# Surrogate-model predictions for possibly hypothetical materials

ML-r2SCAN + spin-orbit coupling run on ZnMg2As2 (space group P3m1) finished: linear spin-splitting coefficient for holes = 0.1718 eV Å
ML-r2SCAN + spin-orbit coupling run on Bi2O2AtBr (space group P4mm) finished: linear spin-splitting coefficient for holes = 0.5867 eV Å
ML-r2SCAN + spin-orbit coupling run on NaInSe2O6 (space group Pnma) finished: linear spin-splitting coefficient for holes = 0.0000 eV Å
ML-r2SCAN + spin-orbit coupling run on Zn2Na3SbO6 (space group C2/m) finished: linear spin-splitting coefficient for holes = 0.0000 eV Å
ML-r2SCAN + spin-orbit coupling run on PbK4Cl6 (space group R-3c) finished: linear spin-splitting coefficient for holes = 0.0000 eV Å
ML-r2SCAN + spin-orbit coupling run on Ca2Rb3Ge3H3Se2S9 (space group P-1) finished: linear spin-splitting coefficient for holes = 0.0000 eV Å
ML-r2SCAN + spin-orbit coupling run on AuHgAgLiI7 (space group P-3m1) finished: linear spin-splitting coefficient for holes = 0.0000 eV Å
ML-r2SCAN + spin-orbit coupling run on NbLa2NaO6 (space group P21/c) finished: linear spin-splitting coefficient for holes = 0.0000 eV Å